These calculated values have been blurred a little, so none is exact.

What does approximate r2SCAN meta-GGA give for the energy on the Si site in the first atomic layer of Si0.5Ge0.5 relative to the main interface site of C replacing Ge or Si at the interface between Si0.5Ge0.5 and the Si(001) substrate (1.69·10¹⁴ at./cm²) (remark: the alloy is an ordered stand-in)? about 0.02 eV.
As for Ga in place of Ge or Si at the interface of Si0.5Ge0.5 on Si(111) (1.95×10¹⁴ per cm²) (remark: the alloy is an ordered stand-in), the energy at the Si site in the second atomic layer of Si0.5Ge0.5 relative to the main interface site with approximate HSE06 hybrid DFT comes out at 0.05 eV.
Modelling As replacing Ge or Si at the interface between Si0.5Ge0.5 and the Si(001) substrate (1.69·10¹⁴ at./cm²) (remark: the alloy is an ordered stand-in) with approximate HSE06 hybrid DFT, one finds that the energy at the substitutional site in the third Si atomic layer relative to the main interface site is -0.01 eV.
Property: energy on the As site in the first atomic layer of GaAs relative to the main interface site; system: nitrogen substituted for arsenic or phosphorus at the interface between In0.5Ga0.5P and the GaAs(001) substrate (1.56·10¹⁴ at./cm²); approximate r2SCAN meta-GGA value: about 0.06 eV.
Approximate r2SCAN meta-GGA predicts the energy at the In site in bulk In0.5Al0.5P relative to the main interface site for substitutional Si on the Al, Ga or In site at the In0.5Al0.5P/In0.5Ga0.5P(001) heterointerface (1.55·10¹⁴ at./cm²) to be 0.1 eV.
The approximate r2SCAN meta-GGA value of the substitutional impurity energy in the first atomic plane of germanium, referenced to the principal interfacial site for tin occupying Ge or Si lattice sites at the interface of germanium on (001)-oriented silicon (1.69·10¹⁴ at./cm²) is 0.1 eV.
For C in place of Ge or Si at the interface of Ge on Si(110) (1.59×10¹⁴ per cm²), approximate r2SCAN meta-GGA gives the energy with respect to the main interfacial site when replacing Si in the silicon interior as about 0.09 eV.
Note that the approximate r2SCAN meta-GGA energy at the Ge site in the second atomic layer of Si0.5Ge0.5 relative to the main interface site for Sn in place of Ge or Si at the interface of Si0.5Ge0.5 on Si(001) (1.69×10¹⁴ per cm²) (remark: the alloy is an ordered stand-in) is 0.02 eV.
In the case of Ga replacing Ge or Si at the interface between Si0.75Ge0.25 and the Si(110) substrate (1.19·10¹⁴ at./cm²) (remark: the alloy is an ordered stand-in), the energy with respect to the main interfacial site when replacing Si in the silicon interior from approximate r2SCAN meta-GGA is about 0.16 eV.
Approximate r2SCAN meta-GGA predicts the energy at the Ge site in the second atomic layer of Si0.5Ge0.5 relative to the main interface site for In in place of Ge or Si at the interface of Si0.5Ge0.5 on Si(111) (1.95×10¹⁴ per cm²) (remark: the alloy is an ordered stand-in) to be about 0.0 eV.
